Neural-network predictions for materials that may not exist (not calculations)

We ran ML-RPBE on the Pd₂Pt₃Au (131) surface (C2/m, monoclinic) and found that its adsorption energy of OH by RPBE is 0.78 eV.
When the SrTe₂O₄(AsO₄)₂ (010) surface (P2₁/c, monoclinic) is calculated with an ML model of the study of adsorption in HSE06+D4 (starting from r2SCAN's structures), the adsorption energy of OH by HSE06+D4 is 1.62 eV.
When the TaCN₃ (011) surface (P2/m, monoclinic) is calculated with ML-DFT-r2SCAN, the adsorption energy of O by r2SCAN is 1.57 eV.
When the (0001) surface of Y2O3 (P-3m1) is calculated with ML-RPBE, the adsorption energy of H by RPBE is 1.73 eV.